Estimated by a model fitted to DFT

Rb2PtCl6 (111) covered by Mo3Si (111) | ML-estimated r2SCAN+rVV10 (remark: this method failed a lab check: work of separation) | work of separation: 1.6 J/m²
LaOS (110) covered by Zr5Te6 (10-10) | ML-estimated r2SCAN+rVV10 (remark: this method failed a lab check: work of separation) | work of separation: 1.1 J/m²
P63/mmc Mg(0001) on I-43d Y2C3(110) | ML-estimated r2SCAN+rVV10 | work of separation: 1.5 J/m²
BiGaO3 (100) covered by HfO2 (001) [Pbca] | ML-estimated r2SCAN+rVV10 | work of separation: 1.8 J/m²
Fd-3m HfMo2(111) on P-3m1 HfS2(0001) | ML-estimated r2SCAN+rVV10 (remark: this method failed a lab check: work of separation) | work of separation: 2 J/m²
KMgH3 (100) covered by RbAu (100) | ML-estimated r2SCAN+rVV10 | work of separation: 0.8 J/m²
Cmcm CrB(111) on I41md TaP(001) | ML-estimated r2SCAN+rVV10 | work of separation: 5.2 J/m²
ZrW2 (111) covered by Pt3Si (11-1) | ML-estimated r2SCAN+rVV10 | work of separation: 5.7 J/m²
ZnGeAs2 (100) covered by Te (10-10) | ML-estimated r2SCAN+rVV10 | work of separation: 0.6 J/m²
Sr (001) in contact with NiSi2 (110) | ML-estimated r2SCAN+rVV10 (remark: this method has passed no lab check, and failed one on pairs that react) | work of separation: 1.9 J/m²
Ge4As2Te7 (0001) covered by LuVO4 (100) | ML-estimated r2SCAN+rVV10 | work of separation: 0.3 J/m²
TaN (11-20) [P-62m] covered by HfSi2 (001) | ML-estimated r2SCAN+rVV10 | work of separation: 2.6 J/m²
CuPd (110) in contact with 4H-structured SiC (10−10) | ML-estimated r2SCAN+rVV10 (remark: this method failed its lab check) | work of separation: 3.1 J/m²
BaAg2 (121) covered by δ-NbN (100) | ML-estimated r2SCAN+rVV10 | work of separation: 1.2 J/m²
Pb2O3 (10-1) covered by W2C (010) | ML-estimated r2SCAN+rVV10 (remark: this method failed a lab check: work of separation) | work of separation: 4.2 J/m²
Ca3WO6 (010) covered by perovskite CaSnO3 (100) | ML-estimated r2SCAN+rVV10 | work of separation: 3 J/m²
Ta4N5 (100) covered by ThN (100) | ML-estimated r2SCAN+rVV10 | work of separation: 2.9 J/m²
P63/mmc AuSn(0001) on Fd-3m YRh2(110) | ML-estimated r2SCAN+rVV10 | work of separation: 3.2 J/m²
TbNiSb (100) covered by Ag (100) | ML-estimated r2SCAN+rVV10 (remark: this method failed a lab check: work of separation) | work of separation: 1.9 J/m²
Al3Sc (111) in contact with MoO3 (100) | ML-estimated r2SCAN+rVV10 (remark: this method failed a lab check: a work of adhesion's change between two substrates) | work of separation: 2.7 J/m²
AgScO2 (01-12) covered by TlInSe2 (110) | ML-estimated r2SCAN+rVV10 | work of separation: 0.7 J/m²
Cmcm LaRh(010) on I4/mcm Zr2Ni(211) | ML-estimated r2SCAN+rVV10 | work of separation: 2.4 J/m²
CoSi (100) covered by LaMg2 (100) | ML-estimated r2SCAN+rVV10 | work of separation: 2.8 J/m²
TlBiS2 (10-14) covered by Sc3InN (110) | ML-estimated r2SCAN+rVV10 (remark: this method failed a lab check: work of separation) | work of separation: 2 J/m²
Pm-3m KMgF3(100) on Ima2 Ba2In2O5(100) | ML-estimated r2SCAN+rVV10 | work of separation: 0.9 J/m²
InF3 (01-12) covered by RuP2 (010) | ML-estimated r2SCAN+rVV10 | work of separation: 1.2 J/m²
TaB (010) covered by δ-NbN (100) | ML-estimated r2SCAN+rVV10 | work of separation: 3.6 J/m²
Ag2BaS2 (0001) covered by Co2MnSi (111) | ML-estimated r2SCAN+rVV10 (remark: this method failed a lab check: work of separation) | work of separation: 1.8 J/m²
ScB2 (10-11) covered by Ru (0001) | ML-estimated r2SCAN+rVV10 | work of separation: 4.2 J/m²
Cu3AsS4 (010) covered by Pt6Si5 (001) | ML-estimated r2SCAN+rVV10 (remark: this method failed a lab check: work of separation) | work of separation: 1.7 J/m²
Cs2O (0001) covered by MoB2 (10-11) | ML-estimated r2SCAN+rVV10 (remark: this method failed a lab check: work of separation) | work of separation: 0.7 J/m²
ZnP2 (001) covered by Mo5Ge3 (110) | ML-estimated r2SCAN+rVV10 (remark: this method failed a lab check: work of separation) | work of separation: 1.9 J/m²